monoclinic BaHf2Ga2Te4O16 [P21/c]; ML-DFT (r2SCAN); low-frequency dielectric constant: 16.4
tetragonal Ba3Al3Fe12BC13 [P42/n]; ML-DFT (r2SCAN); predicted E_g: 0.00 eV
tetragonal AlZrN2 [P4/mmm]; ML-DFT (r2SCAN); bulk modulus: 246 GPa
HgBr2 [P42/nmc]; ML-r2SCAN and r2SCAN+rVV10; electronic part of the relative permittivity (ε_el): 4.56